Output of a DFT surrogate for possibly hypothetical materials (not calculations).

CaMgNi<sub>2</sub>Pd<sub>2</sub>O<sub>8</sub> [Imma]
functional: ML-r2SCAN+U
remark: without LO-TO splitting
highest phonon wavenumber at q = 0 (without LO–TO splitting): 663 cm-1

AgTaO3 [R3c]
functional: ML-r2SCANh
remark: without LO-TO splitting
highest phonon wavenumber at q = 0 (without LO–TO splitting): 943 cm-1

CsGa<sub>2</sub>TaO<sub>6</sub> [I4<sub>1</sub>/a]
functional: ML-DFT-HSE06
remark: without LO-TO splitting
highest phonon wavenumber at q = 0 (without LO–TO splitting): 927 cm-1

CeBr<sub>4</sub> [P2/c]
functional: ML-r2SCAN+rVV10
remark: without LO-TO splitting
highest phonon wavenumber at q = 0 (without LO–TO splitting): 216 cm-1

K6MnS4 [P63mc]
functional: ML-r2SCAN+rVV10
remark: without LO-TO splitting
highest phonon wavenumber at q = 0 (without LO–TO splitting): 272 cm-1

Li<sub>2</sub>ZnHfNb<sub>2</sub>W<sub>3</sub>O<sub>18</sub> [P1]
functional: ML-DFT-r2SCAN
remark: without LO-TO splitting
highest phonon wavenumber at q = 0 (without LO–TO splitting): 956 cm-1

LiNaGeO<sub>3</sub> [C2/c]
functional: ML-DFT-HSE06
remark: without LO-TO splitting
highest phonon wavenumber at q = 0 (without LO–TO splitting): 858 cm-1

CsAuSb [Pmma]
functional: ML-r2SCAN+rVV10
remark: without LO-TO splitting
highest phonon wavenumber at q = 0 (without LO–TO splitting): 199 cm-1

(H<sub>3</sub>O)<sub>2</sub>TeCl<sub>6</sub> [R-3]
functional: ML-r2SCANh
remark: without LO-TO splitting
highest phonon wavenumber at q = 0 (without LO–TO splitting): 3351 cm-1

Mo8O23 [P2/c]
functional: ML-PBE0
remark: without LO-TO splitting
highest phonon wavenumber at q = 0 (without LO–TO splitting): 1022 cm-1

CuMnVS4 [Imma]
functional: ML-DFT-r2SCAN
remark: without LO-TO splitting
highest phonon wavenumber at q = 0 (without LO–TO splitting): 389 cm-1

CaBi<sub>4</sub>O<sub>9</sub> [Cmc2<sub>1</sub>]
functional: ML-DFT-r2SCAN
remark: without LO-TO splitting
highest phonon wavenumber at q = 0 (without LO–TO splitting): 618 cm-1

Sc4N2S3 [C2/m]
functional: ML-DFT-r2SCAN
remark: without LO-TO splitting
highest phonon wavenumber at q = 0 (without LO–TO splitting): 716 cm-1

HfGe2O6 [C2/c]
functional: ML-r2SCANh
remark: without LO-TO splitting
highest phonon wavenumber at q = 0 (without LO–TO splitting): 974 cm-1

K<sub>6</sub>Hf<sub>2</sub>ReI<sub>6</sub>Br<sub>12</sub> [C2/c]
functional: ML-r2SCAN+rVV10
remark: without LO-TO splitting
highest phonon wavenumber at q = 0 (without LO–TO splitting): 227 cm-1

GeF4 [Immm]
functional: ML-DFT-r2SCAN
remark: without LO-TO splitting
highest phonon wavenumber at q = 0 (without LO–TO splitting): 763 cm-1